| Compound | Space group | Case | Method | Remark | Result |
|---|---|---|---|---|---|
| ordered Cd0.25Zn0.75Se | P-43m, No. 215 | - | ML-r²SCAN | - | predicted band gap 1.6 eV |
| Ga0.5Al0.5P/Al0.1875Ga0.8125As0.125P0.875, pseudomorphic on GaAs(001) | - | - | ML-HSE06+SOC | this method failed a lab check | electron barrier from the first layer into the second 0.1 eV |
| Li2ScInO4 | I-4m2 | - | ML-r²SCAN | - | bulk modulus 127 GPa |
| Pd3CrZr2 | P4/mmm, No. 123 | - | ML-r²SCAN | - | shear modulus 42 GPa |
| Hf3Mn2 | C2/m, No. 12 | - | ML-r²SCAN | - | bulk modulus 95 GPa |
| ZnRh2NiBa4 | P-6m2, No. 187 | - | ML-r²SCAN+rVV10 | - | shear modulus 6 GPa |
| Ga4GeO8(201) with a Ti3InN(100) overlayer | - | - | ML-r²SCAN+rVV10 with HSE06 band edges | this method failed a lab check | electron barrier 0.3 eV |
| Ge0.90625Si0.09375/Al0.25Ga0.75As0.4375P0.5Sb0.0625, pseudomorphic on Si0.5Ge0.5(001) | - | - | ML-HSE06+SOC | this method failed a lab check | electron barrier from the first layer into the second 0.1 eV |
| Fm-3m NaI(110) on Cmmm Ta5B6(010) | - | - | ML-r²SCAN+rVV10 | this method failed a lab check | work of separation 0.8 J/m² |
| dihafnium silicide(1 1 2) surface | I4/mcm, No. 140 | - | ML-r²SCAN | - | work function 3.5 eV |
| NiTa3H4 | R3c, No. 161 | - | ML-r²SCAN | - | shear modulus 64 GPa |
| MgGd2O4(1 0 0) surface | Fd-3m, No. 227 | from the bulk band edges | ML-r²SCAN | - | ionization potential 5.2 eV |